Values estimated by a neural network for materials that may not exist.

Crystal  Method  Remark  Electron barrier height [eV]
amorphous Ca0.7Y0.3O1.15 on 4H-SiC  ML-r²SCAN with hybrid band edges  a learned potential made the glass; this method failed a lab check  -0.50
amorphous Zr1O1.45N0.36 on InP  ML-r²SCAN with hybrid band edges  a learned potential made the glass; this method failed a lab check  1.66
amorphous Al0.9La0.1O1.5 on Si  ML-r²SCAN with hybrid band edges  a learned potential made the glass; this method failed a lab check  1.74
a-Sm$_{0.9}$Ta$_{0.1}$O$_{1.6}$/Ge stack  ML-r²SCAN with hybrid band edges  a learned potential made the glass; this method failed a lab check; 4f levels left out  2.49
a-Al$_{0.8}$Ba$_{0.2}$O$_{1.4}$/GaAs stack  ML-r²SCAN with hybrid band edges  a learned potential made the glass; this method failed a lab check  2.21
a-Hf$_{0.8}$Ho$_{0.2}$O$_{1.9}$/Ge stack  ML-r²SCAN with hybrid band edges  a learned potential made the glass; this method failed a lab check; 4f levels left out  2.74
a-La$_{0.6}$Y$_{0.4}$O$_{0.91}$N$_{0.39}$/4H-SiC stack  ML-r²SCAN with hybrid band edges  a learned potential made the glass; this method failed a lab check  -0.40
amorphous Dy2O3 on monolayer WSe2  ML-r²SCAN with hybrid band edges  a learned potential made the glass; this method failed a lab check; 4f levels left out  2.51
a-Al$_{0.5}$Ta$_{0.5}$O$_{1.71}$N$_{0.19}$/WS$_2$ monolayer stack  ML-r²SCAN with hybrid band edges  a learned potential made the glass; this method failed a lab check  0.97
a-Si$_{0.7}$Al$_{0.3}$Se$_{1.85}$/GaN stack  ML-r²SCAN with hybrid band edges  a learned potential made the glass; this method failed a lab check  1.86
a-Mn$_{0.6}$Al$_{0.4}$O$_{1.8}$/SiGe stack  ML-r²SCAN with hybrid band edges  a learned potential made the glass; this method failed a lab check  0.62
a-Ti$_{0.8}$Al$_{0.2}$O$_{1.9}$/4H-SiC stack  ML-r²SCAN with hybrid band edges  a learned potential made the glass; this method failed a lab check  -0.31
a-Lu$_{0.6}$Al$_{0.4}$O$_{1.5}$/GaN stack  ML-r²SCAN with hybrid band edges  a learned potential made the glass; this method failed a lab check  1.79
a-Nb$_{0.6}$Hf$_{0.4}$O$_{1.4}$N$_{0.6}$/Ge stack  ML-r²SCAN with hybrid band edges  a learned potential made the glass; this method failed a lab check  0.85
amorphous Nd0.5Ta0.5O1.71N0.19 on 4H-SiC  ML-r²SCAN with hybrid band edges  a learned potential made the glass; this method failed a lab check; 4f levels left out  0.13
amorphous Sc0.6B0.4O1.5 on GaN  ML-r²SCAN with hybrid band edges  a learned potential made the glass; this method failed a lab check  2.66
a-Ta$_{0.6}$Sc$_{0.4}$O$_{2.1}$/SiGe stack  ML-r²SCAN with hybrid band edges  a learned potential made the glass; this method failed a lab check  1.36
amorphous Hf0.8Al0.2O1.16N0.5 on InGaP2  ML-r²SCAN with hybrid band edges  a learned potential made the glass; this method failed a lab check  1.47
amorphous Mg0.8Al0.2O1.1 on InSb  ML-r²SCAN with hybrid band edges  a learned potential made the glass; this method failed a lab check  2.96
a-Ge$_{0.9}$Zn$_{0.1}$O$_{1.9}$/InAlAs$_2$ stack  ML-r²SCAN with hybrid band edges  a learned potential made the glass; this method failed a lab check  0.47
a-GaScO$_3$/GaN stack  ML-r²SCAN with hybrid band edges  a learned potential made the glass; this method failed a lab check  1.18
a-Hf$_2$Y$_2$O$_7$/AlGaAs$_2$ stack  ML-r²SCAN with hybrid band edges  a learned potential made the glass; this method failed a lab check  1.33
a-Ta$_{0.7}$Hf$_{0.3}$O$_{2.35}$/Si stack  ML-r²SCAN with hybrid band edges  a learned potential made the glass; this method failed a lab check  0.79
a-Ca$_{0.7}$Ga$_{0.3}$O$_{0.99}$N$_{0.11}$/SiGe$_3$ stack  ML-r²SCAN with hybrid band edges  a learned potential made the glass; this method failed a lab check  1.33
amorphous N0.6Ta0.4O1.9 on GaP  ML-r²SCAN with hybrid band edges  a learned potential made the glass; this method failed a lab check  0.56
a-Sm$_{0.9}$Ba$_{0.1}$O$_{1.05}$N$_{0.26}$/4H-SiC stack  ML-r²SCAN with hybrid band edges  a learned potential made the glass; this method failed a lab check; 4f levels left out  -0.37
amorphous Nb0.9Hf0.1O2.1N0.23 on GaN  ML-r²SCAN with hybrid band edges  a learned potential made the glass; this method failed a lab check  0.60
a-Y$_{0.6}$Dy$_{0.4}$O$_{1.5}$/GaN stack  ML-r²SCAN with hybrid band edges  a learned potential made the glass; this method failed a lab check; 4f levels left out  1.30
a-Y$_{0.8}$Er$_{0.2}$O$_{0.91}$N$_{0.39}$/GaN stack  ML-r²SCAN with hybrid band edges  a learned potential made the glass; this method failed a lab check; 4f levels left out  0.80
a-Sc$_{0.6}$Sr$_{0.4}$O$_{0.79}$N$_{0.34}$/Ge stack  ML-r²SCAN with hybrid band edges  a learned potential made the glass; this method failed a lab check  1.84
amorphous N2O5 on Si  ML-r²SCAN with hybrid band edges  a learned potential made the glass; this method failed a lab check  2.00
a-Tb$_2$O$_3$/Ge stack  ML-r²SCAN with hybrid band edges  a learned potential made the glass; this method failed a lab check; 4f levels left out  2.35